Learned estimates of DFT results for known or invented materials.

Formula & Space group & Method & Remark & Result \\
\hline
C7H6N2O2S & Pna21 & ML-r2SCAN+rVV10 & - & CBM effective mass 6.3 m_0 \\
Sr3Ir on amorphous Al2O3 & - & ML-r2SCAN & a learned potential made the glass; this method failed a lab check & EWF 3.25 eV \\
Zr3Ni3Ge2Si & P-62m & ML-r2SCAN & - & rigidity modulus 86 GPa \\
MgHf2Pd9(102) slab & P4/mmm & ML-r2SCAN & - & surface energy per unit area 1.89 J/m² \\
Ca5Be5Ge4N12 & Cmme & ML-r2SCAN & - & K0 143 GPa \\
Mn2Rh3Sb & P63/mmc & ML-r2SCAN & - & ΔHf -0.41 eV per atom \\
3C-SiC (110) contacted by Mg2Au & - & ML-r2SCAN & - & interface energy per unit area 2.07 J/m² \\
ordered Rb0.5Na0.5F & C2/c & ML-HSE06 & - & estimated bandgap energy 7.85 eV \\